# Approximate values from a learned model for real and hypothetical materials (not calculations)

amorphous Si0.24Te0.31Se0.45 | ML-r2SCAN with HSE06's shift (remark: a learned potential made the glass; this method failed a lab check) | estimated optical band gap Eg from the Tauc plot 1.30 eV
amorphous Hf44Si43La13 oxide | ML-r2SCAN with HSE06's shift (remark: a learned potential made the glass; this method failed a lab check) | estimated optical band gap Eg from the Tauc plot 6.01 eV
amorphous In0.05Ge0.35Se0.6 | ML-r2SCAN with HSE06's shift (remark: a learned potential made the glass; this method failed a lab check) | estimated optical band gap Eg from the Tauc plot 1.32 eV
amorphous Al0.53Y0.29Zr0.18O1.59 | ML-r2SCAN with HSE06's shift (remark: a learned potential made the glass; this method failed a lab check) | estimated optical band gap Eg from the Tauc plot 5.59 eV
amorphous Ga0.27Ge0.4S0.33 | ML-r2SCAN with HSE06's shift (remark: a learned potential made the glass; this method failed a lab check) | estimated optical band gap Eg from the Tauc plot 0.90 eV
amorphous aluminum silicon oxynitride (Si/(Al+Si) = 0.1, N/(N+O) = 0.63) | ML-r2SCAN with HSE06's shift (remark: a learned potential made the glass; this method failed a lab check) | estimated optical band gap Eg from the Tauc plot 4.22 eV
amorphous Si0.49Hf0.45Ti0.06O2 | ML-r2SCAN with HSE06's shift (remark: a learned potential made the glass; this method failed a lab check) | estimated optical band gap Eg from the Tauc plot 4.70 eV
amorphous La0.6Ti0.24Y0.16O1.62 | ML-r2SCAN with HSE06's shift (remark: a learned potential made the glass; this method failed a lab check) | estimated optical band gap Eg from the Tauc plot 4.69 eV
amorphous Au59K20Zr12Na9 oxide | ML-r2SCAN with HSE06's shift (remark: a learned potential made the glass; this method failed a lab check) | estimated optical band gap Eg from the Tauc plot 3.15 eV
amorphous Ge0.18Te0.28S0.54 | ML-r2SCAN with HSE06's shift (remark: a learned potential made the glass; this method failed a lab check) | estimated optical band gap Eg from the Tauc plot 1.22 eV
amorphous silicon calcium oxynitride (Ca/(Si+Ca) = 0.3, N/(N+O) = 0.18) | ML-r2SCAN with HSE06's shift (remark: a learned potential made the glass; this method failed a lab check) | estimated optical band gap Eg from the Tauc plot 5.74 eV
amorphous silicon calcium zirconium boron oxynitride (Ca/(Si+Ca+Zr+B) = 0.17, Zr/(Si+Ca+Zr+B) = 0.11, B/(Si+Ca+Zr+B) = 0.08, N/(N+O) = 0.28) | ML-r2SCAN with HSE06's shift (remark: a learned potential made the glass; this method failed a lab check) | estimated optical band gap Eg from the Tauc plot 4.41 eV
amorphous silicon zirconium oxynitride (Zr/(Si+Zr) = 0.07, N/(N+O) = 0.35) | ML-r2SCAN with HSE06's shift (remark: a learned potential made the glass; this method failed a lab check) | estimated optical band gap Eg from the Tauc plot 4.23 eV
amorphous Ge0.59Sb0.2Te0.21 | ML-r2SCAN with HSE06's shift (remark: a learned potential made the glass; this method failed a lab check) | estimated optical band gap Eg from the Tauc plot 0.27 eV
amorphous Hf61Al27Ti9Zr3 oxide | ML-r2SCAN with HSE06's shift (remark: a learned potential made the glass; this method failed a lab check) | estimated optical band gap Eg from the Tauc plot 4.38 eV
amorphous Al53Hf38Nb9 oxide | ML-r2SCAN with HSE06's shift (remark: a learned potential made the glass; this method failed a lab check) | estimated optical band gap Eg from the Tauc plot 4.50 eV
amorphous W0.4Si0.32Ti0.28O2.4 | ML-r2SCAN with HSE06's shift (remark: a learned potential made the glass; this method failed a lab check) | estimated optical band gap Eg from the Tauc plot 4.22 eV
amorphous Bi0.37As0.31Sb0.32 | ML-r2SCAN with HSE06's shift (remark: a learned potential made the glass; this method failed a lab check) | estimated optical band gap Eg from the Tauc plot 0.49 eV
amorphous Zr0.77Mg0.23O1.77 | ML-r2SCAN with HSE06's shift (remark: a learned potential made the glass; this method failed a lab check) | estimated optical band gap Eg from the Tauc plot 5.21 eV
amorphous Ge0.17Te0.37S0.46 | ML-r2SCAN with HSE06's shift (remark: a learned potential made the glass; this method failed a lab check) | estimated optical band gap Eg from the Tauc plot 0.99 eV
amorphous Bi0.61P0.39O1.89 | ML-r2SCAN with HSE06's shift (remark: a learned potential made the glass; this method failed a lab check) | estimated optical band gap Eg from the Tauc plot 4.07 eV
amorphous Zr0.84Hf0.09Al0.07O1.96 | ML-r2SCAN with HSE06's shift (remark: a learned potential made the glass; this method failed a lab check) | estimated optical band gap Eg from the Tauc plot 5.12 eV
amorphous Si58Al25B17 oxynitride with 70% N | ML-r2SCAN with HSE06's shift (remark: a learned potential made the glass; this method failed a lab check) | estimated optical band gap Eg from the Tauc plot 4.76 eV
amorphous Si71Fe29 oxynitride with 50% N | ML-r2SCAN with HSE06's shift (remark: a learned potential made the glass; this method failed a lab check) | estimated optical band gap Eg from the Tauc plot 3.86 eV